Estimated by a model fitted to DFT

| Compound | Case | Method | Result |
|---|---|---|---|
| 4H-SiC | Vac_Si–Sr_Si pair | ML-predicted HSE06 hybrid DFT | binding energy (positive if they attract) (between neutral defects) 2.65 eV |
| monoclinic HfO2 | K_i–In_Hf pair | estimated HSE06 hybrid DFT | binding energy (positive if they attract) (Fermi level at the conduction band's bottom) 0.5 eV |
| wurtzite AlN | Y_Al–Te_N pair | ML-estimated HSE06 hybrid DFT | binding energy (positive if they attract) (Te_N(+2) + Y_Al(0) → Te_N–Y_Al(+2)) 0.51 eV |